| Formula | Symmetry | Functional | Valence-band spin-splitting energy [meV] |
|---|---|---|---|
| Sr15Cd2P8N12 | C2 | ML-r2SCAN + SOC | 0.03 |